Approximate values from a learned model for materials that may not exist (not simulated directly):

## Eu4In2N in I41/amd
ML-r2SCAN results
predicted energy band gap: 0.0 eV

## Ba2LaIn4B4N4 in P-6m2, No. 187
ML-r2SCAN results
predicted energy band gap: 0.0 eV

## B8SnAs7 in F-43m, No. 216
ML-r2SCAN+rVV10 results
predicted energy band gap: 0.0 eV

## La2Rh3ZnSb4 in P-4m2, No. 115
ML-r2SCAN results
predicted energy band gap: 0.0 eV

## Rb2VSbSe2S3 in P21/m
ML-optB86b-vdW results
predicted energy band gap: 1.2 eV

## Ag3NbF8 in C222, No. 21
ML-r2SCAN+rVV10 results
predicted energy band gap: 1.6 eV

## CaAuScS3 in Cmcm, No. 63
ML-r2SCAN results
predicted energy band gap: 1.5 eV

## ThNbFe7 in P1, No. 1
ML-r2SCAN results
predicted energy band gap: 0.0 eV

## Sr7In4GeBi8 in Cmc21, No. 36
ML-r2SCAN+rVV10 results
predicted energy band gap: 0.0 eV

## Na2La7 in P-3m1, No. 164
ML-r2SCAN results
predicted energy band gap: 0.0 eV

## Hf2Zr3TiZn6Co6 in I4mm, No. 107
ML-r2SCAN results
predicted energy band gap: 0.0 eV

## In2S in P-3m1, No. 164
ML-r2SCAN results
predicted energy band gap: 0.0 eV

## Ti3Cr3GaGe2 in P-62m, No. 189
ML-r2SCAN results
predicted energy band gap: 0.0 eV

## Ca2ZrIrO6 in P21/c, No. 14
ML-r2SCAN+U+rVV10 results
predicted energy band gap: 0.2 eV

## LaZr6Ti6Tl2As4Rh2 in P1, No. 1
ML-r2SCAN results
predicted energy band gap: 0.0 eV

## C10H8HgI2N2Al2 in C2/c, No. 15
ML-r2SCAN+rVV10 results
predicted energy band gap: 2.6 eV